tetragonal PbSn2Ge(001) (No. 122) by ML-r2SCAN+rVV10 => surface energy σ 0.7 J/m2
rhombohedral C (No. 166), dilute limit of As doping by ML-r2SCAN+rVV10 => solution enthalpy referenced to the pure solute element 5.9 eV
junction between AlSb0.9375P0.0625 and In0.625Al0.1875Ga0.1875As0.375Sb0.625 on a (110) AlAs0.25Sb0.75 substrate by ML-HSE06 with spin–orbit coupling (remark: this method failed a lab check) => hole barrier from AlP0.0625Sb0.9375 into In0.625Al0.1875Ga0.1875As0.375Sb0.625 -0.3 eV
Sr2PtTeO6 (C2) by ML-HSE06 hybrid DFT => estimated band-gap energy 3.5 eV
tetragonal ZnGa2S4 (No. 82) by ML-r2SCAN meta-GGA => r2SCAN high-frequency relative permittivity 5.4
tetragonal Cu4SiPS4(110) (No. 82) by ML-RPBE => ΔE_C (RPBE) 3.5 eV
cubic YWF6 (No. 225) by ML-HSE06 hybrid DFT => electronic part of the relative permittivity (ε_el) 2.1
amorphous SiO2/HfO2 with an oxide layer of 75% W and 25% Y by ML-r2SCAN meta-GGA (remark: a learned potential made the glass; this method failed a lab check; the HfO2 is largely crystalline) => threshold voltage shift -0.22 V
Ni4B3 on 3C-SiC(110) by ML-r2SCAN meta-GGA => interfacial energy γ 2.1 J/m2
ScPO4(100) (zircon type) with an Al(001) overlayer by ML-r2SCAN+rVV10 (remark: this method failed a lab check) => work of separation 0.5 J/m2
trigonal CaCuCl (No. 164) by ML-r2SCAN+U+rVV10 => estimated band-gap energy 0.2 eV
monoclinic Bi5V(PO4)2F2 (No. 14) by ML-r2SCAN+U => bulk modulus 57 GPa